Task: estimate the ML-RPBE result for the (0001) surface of Sc4Si3O12 (R-3).
Answer: adsorption energy of atomic hydrogen at the GGA-RPBE level 1.15 eV

Task: estimate the ML-RPBE result for the (301) surface of Cu5Ge4 (I4/mmm).
Answer: *OH adsorption energy ΔE from RPBE 0.20 eV

Task: estimate the ML-RPBE result for a (116)-oriented orthorhombic GaMnTiZn surface (Pmmm, orthorhombic).
Answer: adsorption energy of atomic hydrogen at the GGA-RPBE level -0.55 eV

Q: What does ML-RPBE give for a (110)-oriented cubic Co<sub>2</sub>CuW surface (Fm-3m, cubic)?
A: The *CO adsorption energy ΔE from RPBE is -1.79 eV.